Machine-learning estimates, not calculations

estimated r²SCAN+rVV10 gives the cubic PtSn₂(110)/rhombohedral BiAlO₃(112̄0) interface (remark: this method failed a lab check: work of separation) a work of separation of 0.9 J m⁻².

estimated r²SCAN+rVV10 gives the tetragonal Ti₂N(111)/orthorhombic TaB(111) interface a work of separation of 4.43 J m⁻².

estimated r²SCAN+rVV10 predicts that Re(0001) on RuB2(110) (ruthenium diboride structure) (remark: this method has passed no lab check, and failed one on pairs that react) has a work of separation of 5.04 J m⁻².

estimated r²SCAN+rVV10 predicts that the cubic Nb(110)/tetragonal MgF₂(110) interface (remark: this method failed a lab check: work of separation) has a work of separation of 0.74 J m⁻².

estimated r²SCAN+rVV10 predicts that the orthorhombic Hf₃AlN(001)/tetragonal AgGaTe₂(101) interface (remark: this method failed a lab check: work of separation) has a work of separation of 2.07 J m⁻².

estimated r²SCAN+rVV10 predicts that the tetragonal Hf₅Te₄(110)/cubic HoTe(100) interface has a work of separation of 0.81 J m⁻².

estimated r²SCAN+rVV10 gives the hexagonal NbSe₂(0001)/monoclinic TaSb₂(001) interface a work of separation of 1.69 J m⁻².

estimated r²SCAN+rVV10 predicts that the cubic Ir(110)/orthorhombic ZrSi₂(001) interface has a work of separation of 5.07 J m⁻².

estimated r²SCAN+rVV10 gives the orthorhombic FeP₂(001)/cubic MgAl₂O₄(111) interface a work of separation of 2.52 J m⁻².

estimated r²SCAN+rVV10 predicts that the tetragonal HfSiS(001)/hexagonal Re(0001) interface has a work of separation of 1.94 J m⁻².

estimated r²SCAN+rVV10 predicts that Mo(110) on Si3N4(10−10) (β-silicon nitride structure) (remark: this method failed its lab check) has a work of separation of 3.28 J m⁻².

estimated r²SCAN+rVV10 predicts that the cubic ErSb(100)/orthorhombic Cu₃Sn(021) interface has a work of separation of 1.42 J m⁻².

estimated r²SCAN+rVV10 gives the rhombohedral SrSn₂As₂(0001)/monoclinic In₂Ge₂O₇(010) interface (remark: this method failed a lab check: work of separation) a work of separation of 0.87 J m⁻².

estimated r²SCAN+rVV10 predicts that P63/mmc V2GaC(0001) on Fd-3m La2Hf2O7(110) (remark: this method failed a lab check: work of separation) has a work of separation of 1.36 J m⁻².

estimated r²SCAN+rVV10 gives the cubic VIr₃(100)/orthorhombic BaSiN₂(010) interface (remark: this method failed a lab check: work of separation) a work of separation of 0.88 J m⁻².

estimated r²SCAN+rVV10 gives the cubic ZrB₁₂(111)/cubic AgI(111)B interface (remark: this method failed a lab check: work of separation) a work of separation of 0.9 J m⁻².